Output of a DFT surrogate for possibly hypothetical materials (not simulated directly)

Crystal & Theory & Remark & Ideal work of separation (W_sep) [J/m^2] \\
\hline
Fm-3m RbH (100) deposited on I-42d CuInSe2 (110) & ML-r²SCAN+rVV10 & this method failed a lab check & 0.6 \\
Cmcm ZrSi2(010) on Pm-3m ScF3(110) & ML-r²SCAN+rVV10 & this method failed a lab check & 1.2 \\
Fm-3m YP (100) deposited on R3c BiAlO3 (11-20) & ML-r²SCAN+rVV10 & this method failed a lab check & 1.5 \\
Pm-3m NdCd(110) on Pm-3n Mo3Si(110) & ML-r²SCAN+rVV10 & this method failed a lab check & 3.2 \\
C2/c YNbO4 (22-1) deposited on P-3m1 Rb2PtC2 (10-10) & ML-r²SCAN+rVV10 & this method failed a lab check & 0.4 \\
Fm-3m Al(111) on R-3m LiPb(11-20) & ML-r²SCAN+rVV10 & this method failed a lab check & 1.1 \\
Fm-3m Co(111) on Cc Cu2SnS3(010) & ML-r²SCAN+rVV10 & this method failed a lab check & 2.2 \\
I-43m Li3NbO4(100) on P4/mbm Nb3B2(100) & ML-r²SCAN+rVV10 & this method failed a lab check & 2.0 \\
Fm-3m Rh2P (111) deposited on P-6m2 GaSe (0001) & ML-r²SCAN+rVV10 & this method failed a lab check & 0.7 \\
Fm-3m YB12 (110) deposited on F-43m BAs (110) & ML-r²SCAN+rVV10 & this method failed a lab check & 2.5 \\
P63/mmc PtSn (10-10) deposited on P63/mmc WSe2 (0001) & ML-r²SCAN+rVV10 & this method failed a lab check & 0.4 \\
P-3m1 Sb2Te(0001) on P63/mmc V2GaC(10-10) & ML-r²SCAN+rVV10 & this method failed a lab check & 0.8 \\
P4/nmm Ta2Se (001) deposited on P-3m1 BaMg2Bi2 (0001) & ML-r²SCAN+rVV10 & this method failed a lab check & 0.4 \\
Fm-3m KCl (100) deposited on F-43m InP (110) & ML-r²SCAN+rVV10 & this method failed a lab check & 0.3 \\
Pm-3m LaZn (100) deposited on Cmce Ba2PdF6 (100) & ML-r²SCAN+rVV10 & this method failed a lab check & 2.9 \\
P63mc CdSe (10-10) deposited on Pnma CoB (110) & ML-r²SCAN+rVV10 & this method failed a lab check & 1.5 \\
I-42d CuBS2 (110) deposited on Pm-3m Fe4N (111) & ML-r²SCAN+rVV10 & this method failed a lab check & 2.2 \\
Fm-3m TiN (100) deposited on P63/mmc Co (0001) & ML-r²SCAN+rVV10 & this method failed a lab check & 2.4 \\
F-43m ErAuSn (110) deposited on I-42d AgInS2 (110) & ML-r²SCAN+rVV10 & this method failed a lab check & 1.6 \\
P-3m1 Mg3Sb2 (10-11) deposited on P21/c As2S3 (010) & ML-r²SCAN+rVV10 & this method failed a lab check & 0.4 \\
Cmcm V2B3 (010) deposited on R-3m Cs2O (0001) & ML-r²SCAN+rVV10 & this method failed a lab check & 0.5 \\
P4132 Nb3Al2C(100) on P63cm GdInO3(10-10) & ML-r²SCAN+rVV10 & this method failed a lab check & 2.7 \\
I-43d Sc4C3(110) on F-43m InP(110) & ML-r²SCAN+rVV10 & this method failed a lab check & 2.2 \\
R-3m PdCoO2 (0001) deposited on R3m BaTiO3 (11-20) & ML-r²SCAN+rVV10 & this method failed a lab check & 2.0 \\
P63/mmc LiO (0001) deposited on P-6m2 TaN (11-20) & ML-r²SCAN+rVV10 & this method failed a lab check & 4.8 \\
Fm-3m KF (100) deposited on C2/m Al2O3 (100) & ML-r²SCAN+rVV10 & this method failed a lab check & 0.6 \\
Cmcm Hf3AlN(001) on Pm-3m CsBr(110) & ML-r²SCAN+rVV10 & this method failed a lab check & 0.6 \\
Fm-3m Co2FeAl (110) deposited on Pnma Sb2S3 (100) & ML-r²SCAN+rVV10 & this method failed a lab check & 1.8 \\
Fd-3m ZnGa2O4 (110) deposited on F-43m BAs (110) & ML-r²SCAN+rVV10 & this method failed a lab check & 1.8 \\
Fm-3m CaF2(111) on P-3m1 Sb2Te(0001) & ML-r²SCAN+rVV10 & this method failed a lab check & 0.3 \\
R-3m Bi4Te3(10-14) on P-3m1 MgBr2(0001) & ML-r²SCAN+rVV10 & this method failed a lab check & 0.2 \\
Pm-3m NdHg (110) deposited on I4/mmm La2O2Te (103) & ML-r²SCAN+rVV10 & this method failed a lab check & 1.1 \\